ML estimates for possibly hypothetical materials (not calculations).

ML-r²SCAN+U, with HSE06's ε∞ predicts that AcVO3 (Pnma, no. 62) has a total (electronic + ionic) dielectric constant of 23.